Learned estimates of DFT results for possibly hypothetical materials (not calculations):

| compound | space group | case | theory | result |
|---|---|---|---|---|
| Tb(OH)2I | P21/m | - | ML-r2SCAN | ε∞ 4.0 |
| MgMnCr4S8 | F-43m | - | ML-HSE06 | predicted E_gap 2.2 eV |
| MnP3O9 | P212121 | - | ML-r2SCAN+U | formation energy from the elements -2.3 eV atom⁻¹ |
| Y4CoAu | P-1 | - | ML-PBEsol+SOC | intrinsic resistivity at 300 K 191 uOhm cm |
| Hf3Si2 (201) | P4/mbm | - | ML-r2SCAN | surface energy 2.2 J/m² |
| Pt2MnSi | Pnma | neutral Va_{Mn}, Mn-rich | ML-r2SCAN | defect formation energy 1.7 eV |
| CoRuGaSi (212) | P4/nmm | - | ML-r2SCAN | surface energy 1.8 J/m² |
| Mg2(N3)N | Pna21 | - | ML-r2SCAN | bulk modulus B0 75 GPa |